Machine-learning estimates for possibly hypothetical materials (not simulated directly)

According to ML-RPBE, the (110) surface of Cu2Zn3Ge in Fd-3m has a RPBE E<sub>ad</sub>(CO) of -0.41 eV.

At the ML-r2SCAN+rVV10 on a learned potential's paths level, Mg vacancy diffusion in hexagonal LiMgP (lithium magnesium phosphide) in P6<sub>3</sub>mc (ion charge: 3, path: the easiest) shows a migration barrier E<sub>m</sub> of 0.74 eV.